Machine-learning estimates for real and hypothetical materials (not simulated directly):

| Compound | Space group | Case | Theory | Result |
|---|---|---|---|---|
| Al4 Ca9 Cd3 P12 | No. 216 | calculated at 300 K | ML-r2SCAN meta-GGA | monoisotopic lattice thermal conductivity 2.48 W/m-K |
| B2 O6 Pd1 Sn1 | No. 2 | calculated at 300 K | ML-r2SCAN meta-GGA | monoisotopic lattice thermal conductivity 17.6 W/m-K |
| Mo1 Ni2 O6 | No. 1 | calculated at 300 K | ML-r2SCAN+U | monoisotopic lattice thermal conductivity 5.1 W/m-K |
| Fr1 P3 Zn4 | No. 123 | calculated at 300 K | ML-r2SCAN meta-GGA | monoisotopic lattice thermal conductivity 1.94 W/m-K |
| As2 Ga1 K2 Li1 | No. 72 | - | ML-r2SCAN+rVV10 | r2SCAN-BTE orientationally averaged lattice thermal conductivity at 300 K in the isotopically pure limit 2.93 W/m-K |
| O12 Pt3 Sb2 Tl2 | No. 12 | - | ML-r2SCAN meta-GGA | r2SCAN-BTE orientationally averaged lattice thermal conductivity at 300 K in the isotopically pure limit 28.4 W/m-K |
| O4 Th1 Zr1 | No. 141 | - | ML-r2SCAN meta-GGA | r2SCAN-BTE orientationally averaged lattice thermal conductivity at 300 K in the isotopically pure limit 10.2 W/m-K |
| CdBeTe2 | Pmc21 | at 300 K | ML-r2SCAN+rVV10 | monoisotopic lattice thermal conductivity 7.0 W/m-K |